Ge₆H₉FN₄O₅ (space group P-1)
functional: ML-r2SCAN+rVV10
hole effective mass: 3.3 m₀

Sr₃PrZnRuO₈ (space group P4/nmm)
functional: ML-r2SCAN
hole effective mass: 1.88 m₀